Predictions of a model fitted to DFT for known or invented materials.

Within ML-r²SCAN, Zn3GaRhO6 (R3m) is found to have an electron band mass of 0.3 m₀. Within ML-HSE, Al3ZnF13 (Pa-3) is found to have an electronic part of the relative permittivity (ε_el) of 2.1.